compound	symmetry	functional	remark	result
crystalline MoAlN2 on amorphous HfO2	-	ML-DFT-r2SCAN	a learned potential made the glass	unrelaxed W<sub>sep</sub> 2.70 J/m²
Ti2SiB2	Cmmm	ML-DFT-r2SCAN	-	intrinsic resistivity at 300 K 15.4 μΩ·cm
RhAu<sub>2</sub>Pt<sub>6</sub>	No. 12	ML-DFT-r2SCAN	-	ω<sub>p</sub> 4.77 eV
Mg<sub>2</sub>RhIn	No. 123	ML-DFT-r2SCAN	-	formation energy from the elements -0.38 eV atom⁻¹